Output of a DFT surrogate for known or invented materials

compound & functional & valence offset (film less substrate) [eV] \\
\hline
P-3m1 MgAl2C2(0001) on P42/nmc HgI2(001) & ML-r2SCAN+rVV10 with HSE06 band edges & 1.6 \\
Fm-3m CaS(100) on R-3m Ca2PI(0001) & ML-r2SCAN+rVV10 with HSE06 band edges & 0.3 \\